Values estimated by a neural network for materials that may not exist (not calculations)

Cr in Ru at 650 K was studied in ML-DFT-r2SCAN, where its ΔG_seg at grain boundaries equals -0.18 eV.
Na in Au at 550 K was studied in ML-DFT-r2SCAN, where its ΔG_seg at grain boundaries equals -0.24 eV.
Within ML-DFT-r2SCAN, the Hg impurity in Mo at T = 800 K is found to have a ΔG_seg at grain boundaries of -1.25 eV.
Ta in Pd at 800 K was studied in ML-DFT-r2SCAN, where its ΔG_seg at grain boundaries equals -0.03 eV.
Within ML-DFT-r2SCAN, the Zr impurity in Ta at T = 850 K is found to have a ΔG_seg at grain boundaries of -0.51 eV.
Within ML-DFT-r2SCAN, the O impurity in Al at T = 900 K is found to have a ΔG_seg at grain boundaries of -0.29 eV.
Within ML-DFT-r2SCAN, Sn in Au at 800 K is found to have a ΔG_seg at grain boundaries of -0.32 eV.
the Zr impurity in Pt at T = 600 K was studied in ML-DFT-r2SCAN, where its ΔG_seg at grain boundaries equals -0.18 eV.
the Tc impurity in Al at T = 800 K was studied in ML-DFT-r2SCAN, where its ΔG_seg at grain boundaries equals -0.27 eV.
Within ML-DFT-r2SCAN, the K impurity in Ir at T = 700 K is found to have a ΔG_seg at grain boundaries of -2.11 eV.
the F impurity in Cu at T = 450 K was studied in ML-DFT-r2SCAN, where its ΔG_seg at grain boundaries equals -0.99 eV.
Within ML-DFT-r2SCAN, the W impurity in Al at T = 800 K is found to have a ΔG_seg at grain boundaries of -0.35 eV.